## 45MgO·34HfO2·15ZrO2·6TiO2 glass
ML-r2SCAN+rVV10 results
remark: a learned potential made the glass
Young's modulus E: 137 GPa

## Ti32W31Co18N19 glass
ML-r2SCAN results
remark: a learned potential made the glass; the modulus is about 15% above a fully relaxed glass's
Young's modulus E: 187 GPa

## non-crystalline Ni49Ti14B37
ML-r2SCAN results
remark: a learned potential made the glass; the modulus is about 15% above a fully relaxed glass's
Young's modulus E: 187 GPa

## Si79N14H7 glass (at.%, ρ = 2.368 g/cm³)
ML-r2SCAN+rVV10 results
remark: a learned potential made the glass
Young's modulus E: 120 GPa

## 43.9SnO2·18.3Al2O3·34.1ZnO·3.7Ga2O3 glass
ML-r2SCAN+rVV10 results
remark: a learned potential made the glass
Young's modulus E: 127 GPa

## 50.4Al2O3·39.1TeO2·10.5HfO2 glass
ML-r2SCAN+rVV10 results
remark: a learned potential made the glass
Young's modulus E: 112 GPa

## amorphous Fe28Co35P33Ga4
ML-r2SCAN results
remark: a learned potential made the glass; the modulus is about 15% above a fully relaxed glass's
Young's modulus E: 164 GPa

## amorphous B46Ca32Si14Al8 oxide
ML-r2SCAN+rVV10 results
remark: a learned potential made the glass
Young's modulus E: 62 GPa